# A fitted model's guesses for known or invented materials (not simulated directly)

ML-r2SCAN run on K2MgSiS4 (C2) (remark: without LO-TO splitting) finished: highest-frequency Γ mode without LO–TO splitting = 545 cm⁻¹
ML-r2SCAN+rVV10 run on film of Au (111) on Sn-ended Zr2SnC (0001) (remark: this method failed a lab check) finished: work of separation = 2.2 J/m²
ML-r2SCAN+rVV10 with HSE06 band edges run on ZrSi2 (010)/tetragonal PbTiO3 (100) stack (remark: this method failed a lab check) finished: n-SBH = 0.3 eV
ML-r2SCAN run on K2LiSi6P6H6Ir3 (P-1) finished: predicted E_g = 1.7 eV